Surrogate-model predictions

P6/mmm BaAg₅(112̄1) deposited on Pm3̄m PdCu₃(110) by ML-r²SCAN+rVV10 -> work of separation W_sep 2.43 J/m2
Pm-3m ZrRu(110) on Pna21 BiInO3(100) by ML-r²SCAN+rVV10 (remark: this method failed a lab check: work of separation) -> work of separation W_sep 3.17 J/m2
I4̄ Zr₃Te(110) deposited on Fd3̄m Si(110) by ML-r²SCAN+rVV10 (remark: this method failed a lab check: work of separation) -> work of separation W_sep 4.24 J/m2
Pmn2₁ Ag₃PS₄(100) deposited on Pnma BiF₃(010) by ML-r²SCAN+rVV10 -> work of separation W_sep 0.36 J/m2
Fm3̄m Cu(110) deposited on F4̄3m LiAlSi(110) by ML-r²SCAN+rVV10 (remark: this method failed a lab check: work of separation) -> work of separation W_sep 2.69 J/m2
P3̄m1 PdTe₂(0001) deposited on Fd3̄m YIr₂(111) by ML-r²SCAN+rVV10 -> work of separation W_sep 2.4 J/m2
P6₃/mmc La(0001) deposited on I4/mmm WSi₂(110) by ML-r²SCAN+rVV10 -> work of separation W_sep 2.99 J/m2
P6₃/mcm Zr₅Al₃C(101̄0) deposited on Fm3̄m Ni(100) by ML-r²SCAN+rVV10 -> work of separation W_sep 4.25 J/m2
Pm3̄m LaB₆(111) deposited on Pnma K₂SO₄(100) by ML-r²SCAN+rVV10 (remark: this method failed a lab check: work of separation) -> work of separation W_sep 0.62 J/m2
Fm3̄m Co₂MnSn(100) deposited on R3̄m NaTlO₂(101̄4) by ML-r²SCAN+rVV10 (remark: this method failed a lab check: work of separation) -> work of separation W_sep 2.25 J/m2
Zr(0001) on a Ni₂B(101) substrate by ML-r²SCAN+rVV10 (remark: this method has passed no lab check, and failed one on pairs that react) -> work of separation W_sep 4.71 J/m2
Cmcm Pd3Te2(010) on Fm-3m YP(100) by ML-r²SCAN+rVV10 -> work of separation W_sep 1.59 J/m2
Pnma HfSi(001) deposited on Fm3̄m Ni(100) by ML-r²SCAN+rVV10 -> work of separation W_sep 3.6 J/m2
P63/mmc NbSe2(0001) on P-3m1 SrMg2Sb2(10-11) by ML-r²SCAN+rVV10 (remark: this method failed a lab check: work of separation) -> work of separation W_sep 0.62 J/m2
Pbcm PbO(100) deposited on Pnnm FeP₂(001) by ML-r²SCAN+rVV10 -> work of separation W_sep 0.82 J/m2
I-4 ZnAl2Te4(100) on P4/nmm BiOBr(001) by ML-r²SCAN+rVV10 -> work of separation W_sep 0.14 J/m2
Pm3̄n V₃Sn(111) deposited on R3̄m NaErS₂(0001) by ML-r²SCAN+rVV10 (remark: this method failed a lab check: work of separation) -> work of separation W_sep 1.24 J/m2
Fd3̄m LaRu₂(111) deposited on P4₂/nmc Nb₄O₅(100) by ML-r²SCAN+rVV10 -> work of separation W_sep 3.58 J/m2
P63/mmc Cd(10-11) on R-3m Ca2AsI(10-11) by ML-r²SCAN+rVV10 (remark: this method failed a lab check: work of separation) -> work of separation W_sep 0.73 J/m2
C2/m TiO(201) deposited on Pnma LaYO₃(001) by ML-r²SCAN+rVV10 (remark: this method failed a lab check: work of separation) -> work of separation W_sep 1.78 J/m2
Fm3̄m Ag(100) deposited on C2/c LiTa₃O₈(110) by ML-r²SCAN+rVV10 (remark: this method failed a lab check: work of separation) -> work of separation W_sep 0.57 J/m2
Fm-3m Rh2P(111) on P42/mnm RuO2(101) by ML-r²SCAN+rVV10 -> work of separation W_sep 1.82 J/m2
Im3̄m Mo(110) deposited on Pnma CsPbBr₃(010) by ML-r²SCAN+rVV10 (remark: this method failed a lab check: work of separation) -> work of separation W_sep 1.45 J/m2
Cmmm BiTi₈O₇(010) deposited on Fm3̄m LaP(100) by ML-r²SCAN+rVV10 (remark: this method failed a lab check: work of separation) -> work of separation W_sep 1.01 J/m2